Neural-network predictions for materials that may not exist (not simulated directly)

With ML-r2SCAN with HSE06 band edges, we obtain for holmium substituting for antimony in titanium cobalt antimonide [F-43m] (in the growth regime where the defect forms most readily) (remark: further charges may be stable) a defect formation energy E^f for a mid-gap Fermi level of 3.11 eV.
With ML-r2SCAN with HSE06 band edges, we obtain for an oxygen vacancy in HgCa4O5 [C2/m] (in the growth regime where the defect forms most readily) (remark: further charges may be stable) a defect formation energy E^f for a mid-gap Fermi level of 2.11 eV.
With ML-r2SCAN+rVV10 with HSE06 band edges, we obtain for bromine substituting for selenium in NaDySe2 [R-3m] (in the growth regime where the defect forms most readily) (remark: further charges may be stable) a defect formation energy E^f for a mid-gap Fermi level of -0.54 eV.
With an ML model of the study of a defect (r2SCAN, against HSE06's band edges), we obtain for a hydrogen interstitial defect in minium (red lead) (remark: further charges may be stable) a ΔEf of the defect at midgap under optimal growth conditions for its formation of 0.46 eV.
Calculations on Cl on O's site in CaAs2O6 [P-31m] (in the growth that favours it most) with ML-r2SCAN with HSE06 band edges (remark: further charges may be stable) yield a defect formation energy E^f for a mid-gap Fermi level of 2.07 eV.
With an ML model of the study of a defect (r2SCAN+rVV10, against HSE06's band edges), we obtain for Br on Te's site in Hg2BeTe3 [Cmc21] (remark: further charges may be stable) a ΔEf of the defect at midgap under optimal growth conditions for its formation of 0.74 eV.
With ML-r2SCAN with HSE06 band edges, we obtain for the scandium self-interstitial in Sc2Mn2Te2S3 [Amm2] (in the growth regime where the defect forms most readily) (remark: further charges may be stable) a defect formation energy E^f for a mid-gap Fermi level of 1.85 eV.
With ML-r2SCAN with HSE06 band edges, we obtain for a tungsten-on-hafnium antisite defect in hafnium tungstate [P-3m1] (in the growth regime where the defect forms most readily) (remark: further charges may be stable) a defect formation energy E^f for a mid-gap Fermi level of 0.98 eV.
With an ML model of the study of a defect (r2SCAN, against HSE06's band edges), we obtain for carbon substituting for selenium in copper selenophosphate [Pmn21] (remark: further charges may be stable) a ΔEf of the defect at midgap under optimal growth conditions for its formation of 3.01 eV.
With ML-r2SCAN with HSE06 band edges, we obtain for V on Ga's site in AgGaS2 [Pna21] (in the growth that favours it most) (remark: further charges may be stable) a defect formation energy E^f for a mid-gap Fermi level of 0.58 eV.
With ML-r2SCAN with HSE06 band edges, we obtain for nitrogen substituting for sulfur in Cu2Ga2TeS3 [C2] (in the growth regime where the defect forms most readily) (remark: further charges may be stable) a defect formation energy E^f for a mid-gap Fermi level of 1.72 eV.
With ML-r2SCAN+rVV10 with HSE06 band edges, we obtain for an antimony vacancy in ordered Ga0.25Al0.75Sb [P-43m] (in the growth regime where the defect forms most readily) (remark: further charges may be stable) a defect formation energy E^f for a mid-gap Fermi level of 3.29 eV.
Calculations on a germanium vacancy in Ge3Mo2O9 [P-1] (in the growth regime where the defect forms most readily) with ML-r2SCAN with HSE06 band edges (remark: further charges may be stable) yield a defect formation energy E^f for a mid-gap Fermi level of 2.91 eV.
Calculations on selenium substituting for bromine in Cs5CBr4 [P-1] with an ML model of the study of a defect (r2SCAN+rVV10, against HSE06's band edges, with one trapped carrier's self-interaction removed) (remark: further charges may be stable) yield a ΔEf of the defect at midgap under optimal growth conditions for its formation of 0.66 eV.
With an ML model of the study of a defect (r2SCAN, against HSE06's band edges), we obtain for interstitial Cd in ScAlO3 [Pnma] (remark: further charges may be stable) a ΔEf of the defect at midgap under optimal growth conditions for its formation of 7.60 eV.
With ML-r2SCAN with HSE06 band edges, we obtain for Mg on Ga's site in Ga2SiSe [I-42d] (in the growth that favours it most) (remark: further charges may be stable) a defect formation energy E^f for a mid-gap Fermi level of 1.68 eV.
With an ML model of the study of a defect (r2SCAN, against HSE06's band edges), we obtain for interstitial H in Cu2ZnSnO4 [C2/m] (remark: further charges may be stable) a ΔEf of the defect at midgap under optimal growth conditions for its formation of 1.30 eV.
Calculations on a hydrogen interstitial defect in barium metasilicate [Pm-3m] (in the growth regime where the defect forms most readily) with ML-r2SCAN+rVV10 with HSE06 band edges (remark: further charges may be stable) yield a defect formation energy E^f for a mid-gap Fermi level of 1.24 eV.
Calculations on phosphorus substituting for sulfur in C14H14S2 [P21] (in the growth regime where the defect forms most readily) with ML-r2SCAN+rVV10 with HSE06 band edges (remark: further charges may be stable) yield a defect formation energy E^f for a mid-gap Fermi level of 1.60 eV.
Calculations on interstitial Li in Rb2Sc4O7 [P-31m] (in the growth that favours it most) with ML-r2SCAN with HSE06 band edges (remark: further charges may be stable) yield a defect formation energy E^f for a mid-gap Fermi level of 0.08 eV.
With ML-r2SCAN+rVV10 with HSE06 band edges, we obtain for a tellurium vacancy in InGaTe3 [P1] (in the growth regime where the defect forms most readily) (remark: further charges may be stable) a defect formation energy E^f for a mid-gap Fermi level of 1.19 eV.
With an ML model of the study of a defect (r2SCAN, against HSE06's band edges, with one trapped carrier's self-interaction removed), we obtain for carbon substituting for oxygen in sodium cerate [C2/m] (remark: further charges may be stable) a ΔEf of the defect at midgap under optimal growth conditions for its formation of 4.44 eV.
With ML-r2SCAN with HSE06 band edges, we obtain for silicon substituting for vanadium in zinc metavanadate [C2/m] (in the growth regime where the defect forms most readily) (remark: further charges may be stable) a defect formation energy E^f for a mid-gap Fermi level of 1.90 eV.
Calculations on Ni on Al's site in CaAl2O4 [P21/c] (in the growth that favours it most) with ML-r2SCAN with HSE06 band edges (remark: further charges may be stable) yield a defect formation energy E^f for a mid-gap Fermi level of 1.18 eV.